Crystal & Theory & Remark & Schottky barrier to the conduction band [eV] \\
\hline
aluminum(111)/lithium arsenide (10-11) stack & ML-r2SCAN+rVV10 with HSE06 band edges & this method failed a lab check & 0.10 \\
Pt$_3$Si(10-1)/Mg$_2$SbF(101) [I4$_1$/amd] stack & ML-r2SCAN+rVV10 with HSE06 band edges & this method failed a lab check & 0.75 \\
niobium monoboride (010)/magnesium stannide (110) stack & ML-r2SCAN+rVV10 with HSE06 band edges & this method failed a lab check & 0.14 \\
chromium(100)/vanadium tetrasulfide (11-1) stack & ML-r2SCAN+rVV10 with HSE06 band edges & this method failed a lab check & 1.09 \\
niobium phosphide (103)/gallium phosphide (110) stack & ML-r2SCAN+rVV10 with HSE06 band edges & this method failed a lab check & 1.16 \\
copper disulfide (100)/cadmium oxide (100) stack & ML-r2SCAN+rVV10 with HSE06 band edges & this method failed a lab check & 0.00 \\
Ti$_3$AlN(111)/silver aluminum selenide (101) stack, fit 2 & ML-r2SCAN+rVV10 with HSE06 band edges & this method failed a lab check & 0.58 \\
niobium disilicide (10-10)/Ge$_2$As$_2$Te$_5$(0001) stack & ML-r2SCAN+rVV10 with HSE06 band edges & this method failed a lab check & 0.07 \\
hafnium diboride (10-11)/AgScO$_2$(01-12) stack, fit 2 & ML-r2SCAN+rVV10 with HSE06 band edges & this method failed a lab check & 1.15 \\
molybdenum(111)/hexagonal zinc sulfide (0001)A [4H polytype] stack & ML-r2SCAN+rVV10 with HSE06 band edges & this method failed a lab check & 1.42 \\
Cu$_6$Sn$_5$(100)/zinc metatitanate (0001) stack & ML-r2SCAN+rVV10 with HSE06 band edges & this method failed a lab check & 1.51 \\
SrMg(100)/bismuth oxyselenide (101) stack & ML-r2SCAN+rVV10 with HSE06 band edges & this method failed a lab check & -0.78 \\
zirconium(0001)/lead bromide (001) stack & ML-r2SCAN+rVV10 with HSE06 band edges & this method failed a lab check & 0.68 \\
BaAg$_5$(11-21)/sodium phosphide (10-10) stack & ML-r2SCAN+rVV10 with HSE06 band edges & this method failed a lab check & 0.00 \\
palladium silicide (10-10)/magnesium chloride (0001) stack & ML-r2SCAN+rVV10 with HSE06 band edges & this method failed a lab check & 2.07 \\
AlB2-type yttrium disilicide (10-10)/Ba$_2$ZnN$_2$(001) stack, fit 2 & ML-r2SCAN+rVV10 with HSE06 band edges & this method failed a lab check & 0.78 \\
Ta$_4$AlC$_3$(0001)/NbBO$_4$(110) stack & ML-r2SCAN+rVV10 with HSE06 band edges & this method failed a lab check & 0.49 \\
1T'-MoTe$_2$(001)/SrCaSn(001) stack & ML-r2SCAN+rVV10 with HSE06 band edges & this method failed a lab check & 0.60 \\
Nb$_3$B$_4$(001)/potassium antimonide (10-10) stack & ML-r2SCAN+rVV10 with HSE06 band edges & this method failed a lab check & -0.29 \\
Nb$_2$AlC(0001)/Cu$_2$MgSiSe$_4$(110) stack & ML-r2SCAN+rVV10 with HSE06 band edges & this method failed a lab check & 0.91 \\
magnesium(0001)/strontium carbonate (001) stack & ML-r2SCAN+rVV10 with HSE06 band edges & this method failed a lab check & 1.72 \\
copper(100)/lithium phosphide (0001) stack & ML-r2SCAN+rVV10 with HSE06 band edges & this method failed a lab check & -0.04 \\
erbium antimonide (100)/LaCuO$_2$(01-12) stack & ML-r2SCAN+rVV10 with HSE06 band edges & this method failed a lab check; 4f levels left out & 1.13 \\
holmium monotelluride (100)/aluminum phosphide (110) stack & ML-r2SCAN+rVV10 with HSE06 band edges & this method failed a lab check; 4f levels left out & 0.58 \\